Ag6Ni5In [Cmmm] by ML-r2SCAN -> interband ε2 (1 eV) 28.0
Ba8PdIn2 [C2/m] by ML-r2SCAN -> states at the Fermi level 0.77 per eV per atom
Tl3Cd2CoF9 [P-3m1] by ML-r²SCAN+U shifted to the HSE06 gap -> estimated onset above band gap 0.595 eV
Y3Mg3Co9W3O28 [P2] by ML-r²SCAN+U -> estimated least direct gap 1.45 eV
Ti2NbP [Imma] by ML-r2SCAN -> interband ε2 (1.25 eV) 35.3
KYTeSe [R3m] by ML-r²SCAN+rVV10 -> electron mass (in the ab plane) 0.49 m_e
SiRh4Zn2Ge [P4/mmm] by ML-r2SCAN -> lowest plasmon 20.1 eV
Ta10In3Cu3Ge5 [Amm2] by ML-r2SCAN -> reflectance (650 nm) 52.7 %